# Learned estimates of DFT results for known or invented materials (not simulated directly)

Within ML-HSE, CrFeAlO4(110) (Imma, no. 74) (from the bulk band edges) is found to have an electron affinity of 2.5 eV.

In2AuCuS4(100) (Fmm2, no. 42) (from the bulk band edges) was studied in ML-r2SCAN+rVV10, where its electron affinity equals 4.8 eV.

Within ML-r2SCAN+rVV10, InPS3(001) (Pnma, no. 62) (from the bulk band edges) is found to have an electron affinity of 4.8 eV.

Within ML-r²SCAN, Mg4OSe3(011) (P-1, no. 2) (from the bulk band edges) is found to have an electron affinity of 3.0 eV.

The (111) surface of Sr2MgMoO6 (Fm-3m) (from the bulk band edges) was studied in ML-HSE, where its electron affinity equals 1.6 eV.

Within ML-HSE, the (11-2) surface of CaPt(AsO4)2 (C2/m) (from the bulk band edges) is found to have an electron affinity of 4.8 eV.

Within ML-HSE, MoV2O8(201) (C2/m, no. 12) (from the bulk band edges) is found to have an electron affinity of 6.7 eV.

Within ML-HSE, the (010) surface of BaMnO2S (Cmcm) (from the bulk band edges) is found to have an electron affinity of 4.3 eV.

Within ML-HSE, Sb3PTe6(001) (P21/m, no. 11) (from the bulk band edges) is found to have an electron affinity of 4.3 eV.

The (211) surface of CaCu3O4 (Pm-3n) (from the bulk band edges) was studied in ML-r2SCAN+U, where its electron affinity equals 4.1 eV.

Within ML-HSE, InBiNa2Se4(010) (P2/c, no. 13) (from the bulk band edges) is found to have an electron affinity of 3.9 eV.

Ga2AlLi3S6(0001) (R-3m, no. 166) (from the bulk band edges) was studied in ML-HSE, where its electron affinity equals 2.6 eV.

The (010) surface of Sc2Zr2S7 (Cmc21) (from the bulk band edges) was studied in ML-r²SCAN, where its electron affinity equals 5.2 eV.

The (061) surface of SrErCuS3 (Cmcm) (from the bulk band edges) was studied in ML-r²SCAN (remark: 4f levels left out), where its electron affinity equals 3.2 eV.

Within ML-r²SCAN, Cr2EuKO8(20-1) (C2/m, no. 12) (from the bulk band edges) is found to have an electron affinity of 6.5 eV.

TiSi8N12(111) (P21/m, no. 11) (from the bulk band edges) was studied in ML-r²SCAN, where its electron affinity equals 3.9 eV.

Within ML-r²SCAN, the (0001) surface of Ag3AlS2 (R32) (from the bulk band edges) is found to have an electron affinity of 4.5 eV.

LaCO3Cl(10-10) (P-62m, no. 189) (from the bulk band edges) was studied in ML-r²SCAN, where its electron affinity equals 2.5 eV.

Within ML-HSE, the (010) surface of Zn3HgS4 (Cm) (from the bulk band edges) is found to have an electron affinity of 4.2 eV.

The (001) surface of SrCuSi2O6 (I4/mmm) (from the bulk band edges) was studied in ML-HSE, where its electron affinity equals 1.1 eV.

VLi2KS4(001) (Pm, no. 6) (from the bulk band edges) was studied in ML-HSE, where its electron affinity equals 3.1 eV.

AlSi3C3N(10-1) (Pm, no. 6) (from the bulk band edges) was studied in ML-HSE, where its electron affinity equals 2.7 eV.

The (001) surface of CuMg3P3 (P21) (from the bulk band edges) was studied in ML-r²SCAN, where its electron affinity equals 3.5 eV.

The (100) surface of Sr10InSe9S2 (P1) (from the bulk band edges) was studied in ML-HSE, where its electron affinity equals 2.3 eV.